Surrogate-model predictions

Calculations on a hexagonal ScB2(11-20)/orthorhombic BaZnOS(010) stack with estimated r²SCAN+rVV10 (remark: this method failed a lab check: work of separation) yield an ideal work of separation (W_sep) of 0.87 J/m^2.
Calculations on RuAl(110) on CaWO4(001) (scheelite structure) with estimated r²SCAN+rVV10 (remark: this method failed a lab check: a work of adhesion's change between two substrates) yield a separation work of 0.87 J/m^2.
Calculations on a body-centered tetragonal In(101)/bcc K(111) stack with estimated r²SCAN+rVV10 yield an ideal work of separation (W_sep) of 0.71 J/m^2.
Calculations on a hexagonal PtSn(10-10)/cubic LaMg(110) stack with estimated r²SCAN+rVV10 yield an ideal work of separation (W_sep) of 2.75 J/m^2.